Estimates, from a fitted model

For each compound: ML-estimated band gap [eV]; ML-estimated bulk modulus B [gigapascals]; ML-estimated enthalpy of formation from the elements [eV/atom]; ML-estimated thermal conductivity κ [W/(m K)]; ML-estimated Debye temperature [K]
V0.9Mn0.1SeO4 2.2 50 -1.68 2.3 371
Cu0.45Ag0.5InTe1.9Se0.1 0.9 39 -0.31 1.4 176
NaNb0.8P0.2O3 [R3c] 3.7 100 -2.68 1.5 454
SrCu0.1Mn0.9Ge2O6 3.1 100 -2.30 2.7 405
Al0.12Ga0.38In0.5As0.7P0.3 1.3 70 -0.40 4.2 300
Ge0.04Pb0.96Se 0.23 52 -0.49 1.5 167
Mn0.15Al0.85N 4.8 190 -1.49 13 795
EuAg2SnSe4 1.5 39 -0.80 0.53 158